These calculated values have been blurred a little, so none is exact

HfSiO4, 0 state of interstitial Zn, zircon-type
functional: approximate r2SCAN
migration energy (along [0 0 1]): 0.57 eV

sapphire (Al2O3), complex of a germanium atom occupying an aluminum site and a germanium atom occupying an aluminum site
functional: approximate HSE06
remark: some electrons of Ge_Al–Ge_Al(-4) may be the host's own
ε(-2/-4) measured down from the conduction band edge: 0.17 eV

monoclinic HfO2, complex of the C-on-O substitution and Sr at a site normally held by Hf at nearest-neighbour separation
functional: approximate HSE06
remark: C_O–Sr_Hf(+4) may not be converged
transition level above valence band (+4/+2): 2.49 eV

diamond cubic Si [Fd-3m], missing Si atom beside S at a Si site
functional: approximate HSE06
complex binding energy, S_Si(+1) + v_Si(0) → S_Si–v_Si(+1): 2.58 eV

HfZrO4 [Pc], Mg_Hf substitutional defect as a nearest neighbour of interstitial H, an ordered alloy
functional: approximate HSE06
binding energy (positive if they attract) (Mg_Hf(-2) + H_i(+1) → Mg_Hf–H_i(-1)): 0.91 eV

2H-WSe2, empty W lattice site and Nb on the W sublattice on neighbouring sites
functional: approximate HSE06
energy released by the reaction Nb_W(-1) + v_W(0) + h⁺ → Nb_W–v_W(0): 0.24 eV

monoclinic ZrO2, first-neighbour pair formed by the F-on-O substitution and the F-on-O substitution
functional: approximate HSE06
ε(+1/0) referenced to the valence band edge: 4.85 eV

4H-SiC, boron incorporated on the carbon sublattice adjacent to vanadium incorporated on the silicon sublattice
functional: approximate hybrid DFT (HSE06)
association energy (positive means attraction) for (B_C-vanadium_Si)^2- formed from B_C^- + vanadium_Si^-: -0.94 eV

zinc-blende GaP [F-43m], Cd_Ga-H_i pair
functional: approximate HSE06
association energy for Cd_Ga(-1) + H_i(+1) → Cd_Ga–H_i(0): 1.14 eV

ZnTe, diffusing Al interstitials with charge +3, zinc-blende
functional: approximate r2SCAN
remark: In r2SCAN a form with the displaced host atom further from the guest, or the host further rearranged, lies up to 0.5 eV below the lowest compact form
migration barrier (in all three dimensions): 1 eV

2H-AlN, O substituting for N as a nearest neighbour of substitutional Hf on the Al site
functional: approximate HSE06
transition level below conduction band (+1/0): 1.28 eV

hexagonal La2O3, nearest-neighbor pair of an Y_La substitution and an Y_La substitution
functional: approximate HSE06
remark: a level of Y_La(-1) may be missing
complex binding energy for total charge -1: -0.15 eV